Estimates, from a fitted model

Each compound, then its ML-estimated bandgap [electron-volts]
Ca3Ga0.08Al1.92O6: 6.0
Cs2SnBr2.3Cl3.7: 3.8
Li2LuAgCl6: 5.2
RbSrPS4: 3.9
Sr2La2S3O2: 3.4
Ba3AsN: 1.1
HoSc3C3: 0.9
GaBr2.85Cl0.15: 4.4
K2Be(GeSe3)2: 2.2
W0.6Mo0.4O3: 2.6
FeH3O3: 2.8
Y1.76Al0.24O3: 6.0
DyBr0.98I0.02O: 5.3
CdTe0.06Se0.94: 1.7
Zr0.98Hf0.02O2: 5.3
DyZn2As2S7: 2.2
Tb2Se3: 1.8
GdGa2BiO6: 3.2
CsAuO2: 2.2
Si0.9Ge0.1O2: 7.7
Bi1.78Sb0.22YO4Cl: 2.3
CuScSe2: 1.3
RbSm7S11 [#64]: 2.3
Cu6PSe5Cl: 1.7
Li2CuO2I2 [I4/mmm]: 1.5
BaSn0.9Ge0.1P2: 1.3
S0.1Se0.9Zn: 2.7
Ba2Mn0.96Mg0.04Ag1.86Se2O2: 1.2
FeCl2.88F0.12: 2.2
Li4Al6S11: 4.5
Cs2ReH9: 5.1
AgIn2AsSe2: 0.79